Machine-learning estimates, not calculations

Compound	Method	Remark	W_sep [J/m2]
Pd(111) on TiSi2(001) (C54 structure)	ML-predicted r²SCAN+rVV10	this method has passed no lab check, and failed one on pairs that react	4.27
P4/nmm ZrS(001) on Fm-3m Co(100)	ML-predicted r²SCAN+rVV10	-	2.33
hexagonal NiSb(10-10) on a trigonal BaMg2P2(0001) substrate	ML-predicted r²SCAN+rVV10	this method failed a lab check: work of separation	0.92
D8m V5Si3(101) on a triclinic Te3SeO8(001) substrate	ML-predicted r²SCAN+rVV10	this method failed a lab check: work of separation	3.52
P6/mmm YbSi2(10-11) on Fm-3m Co2FeAl(110)	ML-predicted r²SCAN+rVV10	-	3.14
Pm-3m Ni3Si(100) on I4/mmm Dy2O2Te(103)	ML-predicted r²SCAN+rVV10	this method failed a lab check: work of separation	1.95
cubic BaNbO3(100) on a CsCl-type TmTl(110) substrate	ML-predicted r²SCAN+rVV10	-	1.91
tetragonal Zr3Ge(100) on an orthorhombic Ru2Si(010) substrate	ML-predicted r²SCAN+rVV10	-	4.09